Learned estimates of DFT results.

We ran ML-r²SCAN+U+rVV10 on botallackite (dicopper chloride trihydroxide) and found that its E_f is -0.98 eV per atom. When SrCaSi2F12 in R-3 is calculated with ML-DFT (r2SCAN), the E_f is -3.77 eV per atom. We ran ML-DFT (r2SCAN) on Tb2ScNi2 in R-3 and found that its E_f is -0.30 eV per atom. We ran ML-DFT (r2SCAN) on Cu5Si35B14Pd15 in C2/m and found that its E_f is -0.18 eV per atom.